These calculated values have been blurred a little, so none is exact

compound & system & functional & remark & (0/-2) charge transition level above the VBM [eV] \\
\hline
monoclinic HfO₂ & La_Hf–Lu_Hf complex & approximate DFT-HSE06 & the host may rearrange around La_Hf–Lu_Hf(0) & 0.81 \\